Neural-network predictions for known or invented materials (not calculations)

At the ML-r2SCAN level, ZrSc$_{4}$TiGe$_{2}$As$_{2}$ (P4/mbm, tetragonal) shows an absorption cross section per unit volume of a small sphere in water from 700 to 1350 nm of 5.65 μm²/μm³. According to ML-r2SCAN+rVV10 shifted to the HSE06 gap, Sb$_{2}$N$_{5}$F$_{11}$ (C2/c, monoclinic) has an ideal solar conversion efficiency of a 0.5 micron thick PV cell without phonon-assisted absorption of 0.0 %. According to ML-HSE06 + SOC, the GaAs/Hg$_{0.375}$Zn$_{0.625}$Se heterojunction on ZnTe(001) has an estimated band gap E$_{g}$ of GaAs of 0.355 eV. At the ML-r2SCAN level, ZrMnAl$_{2}$ (Cmcm, orthorhombic) shows a minimum unscreened plasma energy over polarizations of 2.50 eV.